Surrogate-model predictions

compound  space group  case  functional  remark  result
cubic AlAs  -  one Co atom in an interstitial position in the first coordination shell of C on the Al sublattice  ML-HSE06  shallow levels aren't counted  position of the 0/-1 level above the VBM 2.02 eV
anatase TiO2  -  mobile interstitial Fe, q = 0  estimated r2SCAN  -  energy barrier for diffusion (excluding formation) 0.79 eV
monoclinic HfO2  P21/c  La substituting for Hf next to Fe at an interstitial site  ML-predicted HSE06  shallow levels aren't counted  (+3/+2) level measured from the valence band maximum 1.02 eV
Si-I  -  interstitial Cl next to interstitial Na  ML-predicted HSE06  -  binding energy associated with Cl_i(0) + Na_i(+1) + e⁻ → Cl_i–Na_i(0) 0.6 eV
beta-Ga2O3  -  one Cd atom in place of a host Ga atom and an empty Ga lattice site side by side  ML-HSE06  shallow levels aren't counted  0/-2 thermodynamic level (from VBM) 1.88 eV
zircon-type HfSiO4  -  complex of Ga on the Si site and a vacancy on the O site  estimated HSE06  shallow levels aren't counted  -1/-3 ionization level above the VBM 6.79 eV
α-quartz SiO2  -  Na on Si's site next to interstitial N  ML-estimated HSE06  shallow levels aren't counted  (0/-1) level measured from the valence band maximum 2.65 eV
HfZrO4  Pc  Ga_Zr-Zn_Hf pair, an ordered alloy  ML-HSE06  -  defect-pair binding energy for Ga_Zr(0) + Zn_Hf(0) → Ga_Zr–Zn_Hf(0) 0.91 eV
Cu2O  Pn-3m  F_O-Lu_Cu complex  estimated HSE06  shallow levels aren't counted  +1/0 charge-state transition energy above the VBM 1.81 eV
monoclinic ZrO2  -  Be_i-Cr_i complex  ML-HSE06  -  binding energy of the pair in charge state 0 0.73 eV
bixbyite In2O3  -  1NN complex of a single Fe interstitial with the Al-on-In substitution  surrogate HSE06  -  reaction energy gain for Al_In(0) + Fe_i(+3) → Al_In–Fe_i(+3) 0.6 eV
CoSi2  Fm-3m  O migration by the vacancy mechanism, fluorite-type, on Co's site, paired with a vacancy of Co  estimated r2SCAN  -  kinetic barrier to long-range diffusion 3.09 eV